| crystal | space group | method | remark | result |
|---|---|---|---|---|
| YCrO3(110)/CuInSe2(103), lattice match 2 | - | ML-r²SCAN+rVV10 with HSE06 band edges | - | VBM of YCrO3 relative to CuInSe2 -1.7 eV |
| Ti9Sc7N24(0001) | R-3 | ML-DFT (r2SCAN) | - | surface energy σ 1.1 J/m2 |
| SrZrO3/SrSnO3 heterojunction, (001) orientation, at the in-plane lattice constant of YScO3 | - | an ML model of a dielectric-dependent hybrid + spin-orbit coupling | this method failed a lab check | VBM of SrZrO3 relative to SrSnO3 0.2 eV |
| amorphous Mo71Y19Zr10 oxide | - | ML-r²SCAN+rVV10 | a learned potential made the glass | Young's modulus 53 GPa |